Values estimated by a neural network for real and hypothetical materials

ML-r2SCAN meta-GGA run on MgZn₂TeO₆ (space group R3, No. 146) finished: electron DOS effective mass = 0.32 m_e
ML-r2SCAN+rVV10 run on CsRbPt (space group P6₃/mmc, No. 194) finished: electron DOS effective mass = 1.06 m_e
ML-r2SCAN meta-GGA run on CdSrMn₂O₆ (space group I4mm, No. 107) finished: electron DOS effective mass = 1.08 m_e
ML-r2SCAN meta-GGA run on Cs4TeO5 (space group I4/m) finished: electron DOS effective mass = 0.53 m_e
ML-r2SCAN+U run on Mn₂HfIrO₆ (space group Pbam, No. 55) finished: electron DOS effective mass = 2.9 m_e
ML-r2SCAN meta-GGA run on Al₂AsN (space group P4/m, No. 83) finished: electron DOS effective mass = 0.43 m_e
ML-r2SCAN+rVV10 run on K₆Na₉In₅S₁₀O₅ (space group C2/m, No. 12) finished: electron DOS effective mass = 0.38 m_e
ML-r2SCAN+rVV10 run on C₁₆H₉BrF₃N₃O₂ (space group Pc, No. 7) finished: electron DOS effective mass = 7.7 m_e
ML-r2SCAN meta-GGA run on K₂SiF₆ (space group Fm-3m, No. 225) finished: electron DOS effective mass = 0.57 m_e
ML-r2SCAN meta-GGA run on BaRh2O4 (space group Pmmn) finished: electron DOS effective mass = 2.40 m_e
ML-r2SCAN meta-GGA run on KRb₂SO₄F (space group I4/mcm, No. 140) finished: electron DOS effective mass = 0.51 m_e
ML-r2SCAN+U run on Rb₆CaCo₅F₁₈ (space group P-1, No. 2) finished: electron DOS effective mass = 22.4 m_e